# Values estimated by a neural network for real and hypothetical materials (not simulated directly)

When the (100) facet of Zn<sub>6</sub>Cd<sub>3</sub>Te<sub>3</sub>Ir<sub>4</sub>Se<sub>12</sub> in Cmc2<sub>1</sub>, no. 36 is calculated with ML-r2SCAN+rVV10, the E<sub>surf</sub> is 0.64 J/m^2.
We ran ML-hybrid DFT (HSE06) on Al<sub>2</sub>SrC<sub>2</sub> in Amm2, no. 38 and found that its predicted E<sub>g</sub> is 1.43 eV.
When Zr<sub>0.88</sub>P<sub>0.12</sub>O<sub>1.052</sub>N<sub>0.672</sub> glass is calculated with ML-r2SCAN+rVV10 (remark: a learned potential made the glass), the ΔE<sub>form</sub> is -2.74 eV atom⁻¹.
When CsCa2Ga2HO6 in R3m is calculated with ML-hybrid DFT (HSE06), the high-frequency relative permittivity is 3.04.